{"formula": "Al₀.₅Li₀.₂₁Sc₀.₂Y₀.₀₉Ox glass", "xc": "ML-r²SCAN+rVV10", "remark": "a learned potential made the glass", "formation energy [eV/atom]": -3.27}
{"formula": "GaOF", "sg": "P4/nmm", "case": "O-on-F antisite defect", "xc": "ML-DD-RSH-CAM", "remark": "further charges may be stable", "transition level above valence band (0/-1) [eV]": 3.68}
{"formula": "Ca₃Bi₂Ge₃O₁₂", "sg": "Ia3̄d", "xc": "ML-r²SCAN+rVV10", "energy of formation [eV per atom]": -2.27}
{"formula": "film of Sb on AlSb (110)", "xc": "ML-r²SCAN", "interface energy [J/m²]": 0.58}
{"formula": "monolayer ZrSe2 on Nb(100)", "xc": "ML-r²SCAN+rVV10", "unrelaxed work of separation [J/m²]": 2.59}
{"formula": "Dy₃Ga₁₀FeAg₄Pd", "sg": "Pnma", "xc": "ML-r²SCAN", "energy of formation [eV per atom]": -0.41}
{"formula": "Hf₀.₄₆Zr₀.₂₈H₀.₂C₀.₀₆ glass (mass density 2.202 g cm⁻³)", "xc": "ML-r²SCAN+rVV10", "remark": "a learned potential made the glass", "Young's modulus [GPa]": 97}
{"formula": "La₇Pt₂Zn", "sg": "P4/mbm", "xc": "ML-r²SCAN", "resistivity at 300 K [μΩ cm]": 241}